Neural-network predictions for real and hypothetical materials

When orthorhombic Y3O2F5 (Pnma, orthorhombic) is calculated with ML-DFT-r2SCAN, the electronic permittivity is 2.9.

We ran ML-DFT-r2SCAN on Sb3O4F (P21/c) and found that its electronic permittivity is 4.1.

We ran ML-DFT-HSE06 on hexagonal BaNb4O11 (P6322, hexagonal) and found that its electronic permittivity is 5.2.

When Sr2Fe2O5 (Imma) is calculated with ML-DFT-HSE06, the electronic permittivity is 4.4.

When BaSrMgF6 (Pnn2) is calculated with ML-DFT-r2SCAN, the electronic permittivity by r2SCAN is 2.2.

When monoclinic TlCoAs2O7 (C2/m, monoclinic) is calculated with ML-DFT-r2SCAN, the electronic permittivity by r2SCAN is 3.9.

When TlSnCl3 (Pnma) is calculated with ML-r2SCAN and r2SCAN+rVV10, the electronic permittivity is 4.5.

When monoclinic Ra6Sc3Al3N10 (Pm, monoclinic) is calculated with ML-DFT-r2SCAN, the electronic permittivity by r2SCAN is 6.3.

We ran ML-DFT-HSE06 on hexagonal Gd3CdAlS7 (P63, hexagonal) and found that its electronic permittivity is 6.3.

We ran ML-r2SCAN and r2SCAN+rVV10 on ZnSiSb2 (I-42d) and found that its electronic permittivity is 14.

When monoclinic CuSb(PO4)2 (C2/m, monoclinic) is calculated with ML-DFT-r2SCAN, the electronic permittivity is 3.5.

When orthorhombic RbSrAlF6 (Imma, orthorhombic) is calculated with ML-DFT-HSE06, the electronic permittivity is 2.0.